Ga<sub>2</sub>AsP(100) [zincblende (110)] on top of TiO<sub>2</sub>(100) (P4<sub>2</sub>/mnm) by ML-r2SCAN+rVV10 with HSE06 band edges → valence band lineup (Ga<sub>2</sub>AsP measured from TiO<sub>2</sub>) 2.71 eV
Mg<sub>4</sub>S<sub>8</sub>Tl (C2/m) by ML-r2SCAN+rVV10 → formation enthalpy -0.97 eV atom⁻¹
a-Se<sub>0.44</sub>Ta<sub>0.32</sub>Te<sub>0.24</sub> by ML-r2SCAN+rVV10 (remark: a learned potential made the glass) → ΔE<sub>form</sub> -0.59 eV atom⁻¹
BaGe<sub>2</sub>Mn<sub>2</sub> (I4/mmm) by ML-DFT (r2SCAN) → Drude plasma frequency 0.85 eV
GaInPb<sub>2</sub>Te<sub>5</sub> (I4/mmm) by ML-r2SCAN+rVV10 → incompressibility 34.3 GPa
Ba<sub>2</sub>MnO<sub>6</sub>Ru (R-3) by ML-r2SCAN+U → electron effective mass 1.76 m_0
Zn3O(SO4)2 (P21/m), V on O's site by ML-r2SCAN with HSE06 band edges (remark: further charges may be stable) → (-1/0) defect level above the top of the valence band 4.10 eV
CsHMnO<sub>10</sub>P<sub>3</sub> (C2) by ML-r2SCAN, quasi-harmonic to first order → mean linear thermal expansion coefficient at room temperature from r2SCAN 10.7 ×10⁻⁶ K⁻¹
CaF<sub>2</sub>(111)/tetragonal ZrO<sub>2</sub>(001) stack by ML-r2SCAN+rVV10 (remark: this method failed a lab check) → interfacial work of separation 1.33 J/m^2
In impurity in Cu at T = 850 K by ML-DFT (r2SCAN) → grain boundary segregation free energy -0.54 eV
SrHfZn7S10 (P-1) by ML-DFT (r2SCAN) → isotope-pure κ<sub>ph</sub> at room temperature, averaged over directions (BTE, r2SCAN) 1.77 W m-1 K-1
MgNi<sub>4</sub>Sn (Cmmm) by ML-DFT (r2SCAN) → Drude plasma frequency 4.50 eV
R-3m B6P(10-11) on Fm-3m Rb2PbCl6(110) by ML-r2SCAN+rVV10 with HSE06 band edges → valence band lineup (B<sub>6</sub>P measured from Rb<sub>2</sub>PbCl<sub>6</sub>) 0.90 eV
RuZn<sub>3</sub> on top of GaP(001) by ML-r2SCAN with HSE06 band edges (remark: this method failed a lab check) → barrier height Φ<sub>Bn</sub> 1.19 eV
a-Te<sub>0.35</sub>As<sub>0.26</sub>Se<sub>0.24</sub>Si<sub>0.15</sub> by ML-r2SCAN+D3 (remark: a learned potential made the glass) → energy of formation per atom -0.04 eV atom⁻¹
MnNaP (P4/nmm), (0 0 1) face by ML-r2SCAN+rVV10 → E<sub>vac</sub> − E<sub>VBM</sub> 1.99 eV